Surrogate-model predictions

Formula; Symmetry; Case; Theory; Remark; Result
baddeleyite-type HfO2; -; P on the O sublattice and the O vacancy side by side; ML-predicted HSE06; shallow levels aren't counted; ε(+3/+1) − E_V 2.04 eV
theta-Al2O3; -; Be_Al-Cl_i complex; surrogate HSE06; shallow levels aren't counted; E(0/-1) − E_VBM 3.27 eV
monoclinic ZrO2; -; one Sn atom in place of a host Zr atom paired with the C-on-O substitution at nearest-neighbour distance; estimated HSE06; shallow levels aren't counted; location of ε(+2/-2) above the valence band edge 3.06 eV
α-quartz SiO2; -; nearest-neighbour configuration of one Ge atom in place of a host Si atom and one O atom in place of a host Si atom; ML-predicted HSE06; shallow levels aren't counted; energy of the 0/-1 transition above the valence band top 4.76 eV
3C-SiC; F-43m; Be_C-O_Si pair; estimated HSE06; shallow levels aren't counted; E(+1/0) − E_VBM 0.43 eV
wurtzite GaN; -; nearest-neighbor pair of a Re atom occupying a Ga site and C in place of one Ga atom; ML-HSE06; shallow levels aren't counted; +1/0 thermodynamic level (from VBM) 2.58 eV
zinc-blende GaP; -; substitutional Cd on the Ga site as a nearest neighbour of Y occupying one Ga site; surrogate HSE06; shallow levels aren't counted; 0/-1 level, VBM-referenced 0.1 eV
diamond cubic Si; Fd-3m; Ni at an interstitial site and the N interstitial side by side; ML-HSE06; shallow levels aren't counted; +1/0 charge-state transition energy above the VBM 0.5 eV
wurtzite ZnO; -; first-neighbour pair formed by one C atom in place of a host O atom and Si on the Zn sublattice; ML-HSE06; shallow levels aren't counted; ε(+2/+1) above the valence band maximum 0.61 eV
bixbyite In2O3; -; first-neighbour pair formed by the Re-on-In substitution and a single B atom replacing In; surrogate HSE06; shallow levels aren't counted; thermodynamic charge transition level (+3/+2) from the valence band 2.03 eV
rock-salt MgO; -; complex of an As atom occupying a Mg site and a C_Mg substitution; ML-estimated HSE06; shallow levels aren't counted; transition level above valence band (+1/-1) 4.55 eV
β-Si3N4; -; S atom occupying a N site next to substitutional Sn on the Si sublattice; surrogate HSE06; shallow levels aren't counted; transition level above valence band (+1/-1) 3.15 eV
zinc-blende SiGe; -; Pt occupying one Si site directly beside a vacancy left by a missing Ge atom, an ordered alloy; ML-estimated HSE06; shallow levels aren't counted; ε(0/-1) referenced to the valence band edge 0.42 eV
bulk hexagonal BN; -; Cu interstitial and the Al_B substitutional defect side by side; ML-predicted HSE06; shallow levels aren't counted; thermodynamic charge transition level (0/-1) from the valence band 4 eV
wurtzite AlN; -; first-neighbour pair formed by an interstitial N atom and the In_Al substitutional defect; ML-predicted HSE06; shallow levels aren't counted; +1/0 charge-state transition energy above the VBM 2.15 eV
Hf0.5Zr0.5O2 in hafnia's polar orthorhombic form, with Hf and Zr in alternate (001) planes; -; Na_Zr substitutional defect with a single W atom replacing Hf as its nearest neighbour; ML-predicted HSE06; shallow levels aren't counted; (-3/-4) level measured from the valence band maximum 5.16 eV